Machine-learning estimates for real and hypothetical materials (not calculations).

[ML-r2SCAN+rVV10] Ag(111) deposited on β-NaFeO2-type LiGaO2(100) (remark: this method failed a lab check): separation work = 1.28 J/m^2
[ML-r2SCAN+rVV10] Sr2Mg3S5 [P3], neutral sulfur vacancy, in the sulfur-rich limit: formation energy E_f = 4.49 eV
[ML-r2SCAN] SrPb3F8 [I4/mmm]: conduction-band effective mass = 0.75 m_0
[ML-r2SCAN] Co2TePb [Fm-3m], (100) surface: vacuum work function = 4.18 eV
[ML-r2SCAN with HSE06 band edges] Rb2Li14Pb3O14 [Immm], iridium at the lead position (remark: further charges may be stable): ε(-/0) − Ev = 2.99 eV
[ML-HSE06] LaAuOSe [Cmme], (111) surface, from the bulk band edges: VBM depth below vacuum = 4.75 eV
[ML-r2SCAN+rVV10] Si–N glass (89 at.% Si and 11 at.% N, 2.269 g/cm3) (remark: a learned potential made the glass): formation energy = 0.09 eV per atom
[ML-HSE06 + SOC] In0.125Ga0.875As0.6875P0.3125–AlxGa1−xAs (x = 0.0625) heterointerface grown on GaAs(110) (remark: this method failed a lab check): conduction band offset (second layer relative to the first layer) = 0.01 eV
[ML-r2SCAN] CoIn/amorphous HfSiO4 interface, with 7 interfacial O atoms per nm² (remark: a learned potential made the glass): unrelaxed Wad = 1.43 J/m^2
[ML-r2SCAN with HSE06 band edges] Ba2Al2Hf2O9 [Pbcn], aluminum on the hafnium site (remark: further charges may be stable): ε(-/0) − Ev = 1.61 eV
[ML-r2SCAN on a learned potential's paths] Ba5V6Bi4Se12S18 [Pnma], Ba migration by the interstitial mechanism, charge: 2, path: the easiest: migration energy = 0.96 eV
[ML-r2SCAN] Nb, dilute Sr impurity: solution energy E_sol (elemental solute reference) = 3.37 eV
[ML-r2SCAN] Mg4Al2N [I4_1/amd], (001) surface: specific surface energy = 0.95 J/m^2
[ML-r2SCAN] Ni7Ge4 [Imm2]: ρ(300 K) = 36.3 μΩ-cm
[ML-r2SCAN+rVV10 with HSE06 band edges] cubic TiC(100)/monoclinic Y2Si2O7(010) (remark: this method failed a lab check): n-SBH = 3.48 eV
[ML-r2SCAN] Li26YAu27 [Pm-3m]: plasma frequency = 5.69 eV
[ML-r2SCAN] Sn/amorphous ZrO2 interface (remark: a learned potential made the glass): unrelaxed Wad = 0.48 J/m^2
[ML-r2SCAN with HSE06 band edges] NbNi3/Si(001) interface (remark: this method failed a lab check): n-SBH = 0.50 eV
[ML-r2SCAN] Tl2Ba4Ti2O9 [I4/m]: shear modulus of elasticity = 28.8 GPa
[ML-r2SCAN+rVV10] TlAuCl6 [P-1]: effective mass of a hole (m*h) = 3.3 m_0
[ML-r2SCAN+rVV10] K(110) deposited on rock salt-type LiF(110) (remark: this method failed a lab check): separation work = 0.22 J/m^2
[ML-r2SCAN+rVV10] Bi2Te2S [Pnma]: direction-averaged phonon thermal conductivity of the isotopically pure crystal at room temperature from the Boltzmann transport equation with r2SCAN = 0.86 W/mK
[ML-HSE06] NaEuVO4 [Cmcm]: estimated energy band gap = 1.36 eV
[ML-r2SCAN with HSE06's shift] Si0.57Ge0.34Ti0.09O2 glass (remark: a learned potential made the glass; this method failed a lab check): estimated Tauc band gap = 5.32 eV